Machine-learning estimates, not calculations

estimated r²SCAN+rVV10 gives I-4 Ti3Ge(101) on Fm-3m CoSi2(110) a work of separation W_sep of 3.74 J/m2.

estimated r²SCAN+rVV10 predicts that P42/mnm GeO2(100) on F-43m InAs(100) has a work of separation W_sep of 0.66 J/m2.

estimated r²SCAN+rVV10 predicts that PtSn(101̄1) on a ThSe₂(001) substrate (remark: this method failed a lab check: work of separation) has a work of separation W_sep of 1.51 J/m2.

estimated r²SCAN+rVV10 predicts that P4/mmm MnGa(001) on P21/c Ca3WO6(010) (remark: this method failed a lab check: work of separation) has a work of separation W_sep of 1.84 J/m2.

estimated r²SCAN+rVV10 gives RuO₂(110) on a Ta₂GaC(0001) substrate a work of separation W_sep of 4.89 J/m2.

estimated r²SCAN+rVV10 predicts that Na₂Se(111) on a Cr₂O₃(011̄2) substrate has a work of separation W_sep of 0.68 J/m2.

estimated r²SCAN+rVV10 gives C2/m Ga2O3(100) on R-3m CuCrO2(1-102) a work of separation W_sep of 1.95 J/m2.

estimated r²SCAN+rVV10 predicts that Pm-3m Ni3Si(111) on Ibam V6Si5(110) has a work of separation W_sep of 4.28 J/m2.

estimated r²SCAN+rVV10 predicts that P-3m1 Li2CeP2(0001) on P-3m1 MgCl2(0001) has a work of separation W_sep of 0.21 J/m2.

estimated r²SCAN+rVV10 predicts that BaCl₂(100) on a RuGa₂(111) substrate has a work of separation W_sep of 0.47 J/m2.

estimated r²SCAN+rVV10 gives CaMg₂Bi₂(0001) on a trigonal SiO₂(011̄1) substrate a work of separation W_sep of 1.63 J/m2.

estimated r²SCAN+rVV10 predicts that CuAl(001) on a PmPo(100) substrate has a work of separation W_sep of 1.67 J/m2.